At the ML-r²SCAN level, the (110) surface of RhIr4 (I4/m) shows an E$_{vac}$ − E$_{F}$ of 4.85 eV.

According to ML-r2SCAN+rVV10, amorphous GeO$_{2}$-doped WO$_{3}$ (11 mol% GeO$_{2}$) (remark: a learned potential made the glass) has a mass density of 5.22 g cm⁻³.

At the ML-r2SCAN+rVV10 level, 2L black P (remark: this method failed a lab check) shows a work of adhesion of 0.374 J m⁻².

According to ML-r2SCAN+rVV10, C$_{7}$H$_{4}$CuNS$_{2}$ (I$\bar{4}$, #82) has an effective mass of electrons of 3.8 mₑ.

According to ML-r2SCAN+rVV10 with HSE06 band edges, TiN(001) on Pb-ended PbTiO3(100) (tetragonal perovskite structure) has an n-type Schottky barrier height of 0.48 eV.

At the ML-r2SCAN+rVV10 with HSE06 band edges level, a ZnTe(110)/CdCl$_{2}$(0001) junction shows a valence band offset E$_{v}$(ZnTe) − E$_{v}$(CdCl$_{2}$) of 3.39 eV.

According to ML-r²SCAN, a neutral vacancy on the O sublattice (VO) in AgO$_{2}$Sc (P6$_{3}$/mmc, #194) (at the O-rich extreme) has a formation energy of 4.73 eV.

According to ML-r²SCAN, Ga$_{8}$In$_{24}$P$_{3}$Si (R3m, #160) has an intraband plasma energy at the r2SCAN level of 3.90 eV.